Output of a DFT surrogate:

Q: What does ML-r2SCAN give for S3Co4 [Immm]?
A: The B_0 is 83 GPa.

Q: What does ML-HSE06 give for H_{i} in Y6WO12 [R-3] (remark: further charges may be stable)?
A: The (0/+1) level relative to the valence band maximum is 3.51 eV.

Task: estimate the ML-r²SCAN+rVV10 result for single-layer α-In2Se3 (tetrahedral In down) contacted by IrO2(110).
Answer: unrelaxed work of adhesion 1.08 J m-2

Task: estimate the ML-r2SCAN result for non-crystalline Bi-Si-O-N (cation ratio Bi:Si = 61:39, N/(N+O) = 0.15) (remark: a learned potential made the glass).
Answer: total dielectric constant (electronic + ionic) 18.3

Q: What does ML-r2SCAN give for the (001) surface of Sc6Zn2Ga [Immm]?
A: The WF is 3.31 eV.

Task: estimate the ML-DD-r²SCANH with spin-orbit coupling result for Li2CeF6 [P42/mnm].
Answer: estimated band gap E_g 8.07 eV

Task: estimate the ML-r2SCAN result for Ba2Nb2O7 [Imma].
Answer: B_0 137 GPa

Task: estimate the ML-r²SCAN with HSE06 band edges result for Al_{In} in AgNaIn2Se4 [I-42m] (under the most favorable growth conditions for the defect) (remark: further charges may be stable).
Answer: formation energy with the Fermi level at midgap 0.04 eV